These calculated values have been blurred a little, so none is exact.

Method: approximate r2SCAN meta-GGA; property: Eb ((Al_{Hf}–Cu_{i})⁺ from Al_{Hf}⁻ + Cu_{i}²⁺, positive if bound); structure: the Al–Cu complex (Al_{Hf}–Cu_{i}) in m-hafnia; value: about 1.32 eV.
Modelling the Li–Li complex (Li_{Ga}–Li_{Ga}) in beta-gallium(III) oxide (C2/m) (remark: the host may rearrange around Li_Ga–Li_Ga(+2)) with approximate HSE06 hybrid DFT, one finds that the Eb ((Li_{Ga}–Li_{Ga})²⁺ from Li_{Ga}⁺ + Li_{Ga}⁺, positive if bound) is 1.8 eV.
For the N–Si complex (N_{O}–Si_{In}) in c-indium(III) oxide, the Eb ((N_{O}–Si_{In})³⁺ from N_{O}²⁺ + Si_{In}⁺, positive if bound) at the approximate r2SCAN meta-GGA level of theory is about 0.58 eV.
If you need the Eb ((Sc_{Hf}–Y_{Hf})⁰ from Sc_{Hf}⁰ + Y_{Hf}⁰, positive if bound) for Sc on Hf's site next to Y on Hf's site in HfZrO4 (Pc, an ordered alloy), approximate r2SCAN meta-GGA gives about -0.2 eV.
According to approximate r2SCAN meta-GGA, the Eb ((Mg_{Hf}–Mg_{Hf})⁴⁻ from Mg_{Hf}²⁻ + Mg_{Hf}²⁻, positive if bound) for Mg on Hf's site next to Mg on Hf's site in monoclinic HfO2 (P21/c) (remark: Mg_Hf–Mg_Hf(-4) may not be converged) equals about -0.68 eV.
When the F–Zr complex (F_{O}–Zr_{Sc}) in cubic scandia (Ia-3) is treated with approximate HSE06 hybrid DFT, the Eb ((F_{O}–Zr_{Sc})²⁻ from F_{O}⁻ + Zr_{Sc}⁻, positive if bound) is about 0.17 eV.
For the Eb ((Li_{Al}–S_{N})²⁺ from Li_{Al}⁺ + S_{N}⁺, positive if bound) for the Li–S complex (Li_{Al}–S_{N}) in wurtzite aluminum nitride, the approximate r2SCAN meta-GGA value is 1.2 eV.
For the F–H complex (F_{i}–H_{i}) in fluorite calcium fluoride, the Eb ((F_{i}–H_{i})⁰ from F_{i}⁻ + H_{i}⁺, positive if bound) expected from approximate PBE0 is about 1.56 eV.
Entry for the Si–vacancy complex (Si_{Sc}–Va_{Sc}) in cubic scandia (Ia-3) (remark: the host may rearrange around Si_Sc–v_Sc(+3); the host may rearrange around v_Sc(+2); a lower state of v_Sc(+2) may be missing): approximate PBE0 Eb ((Si_{Sc}–Va_{Sc})³⁺ from Si_{Sc}⁺ + Va_{Sc}²⁺, positive if bound) = 0.62 eV.
Result for the Si–O complex (Si_{Zr}–O_{i}) in monoclinic zirconium dioxide (P2_1/c), approximate HSE06 hybrid DFT level, Eb ((Si_{Zr}–O_{i})²⁻ from Si_{Zr}⁰ + O_{i}²⁻, positive if bound): about 0.92 eV.
When interstitial H next to interstitial H in beta-Si3N4 (P63/m) is treated with approximate HSE06 hybrid DFT, the Eb ((H_{i}–H_{i})²⁺ from H_{i}⁺ + H_{i}⁺, positive if bound) is about -0.64 eV.
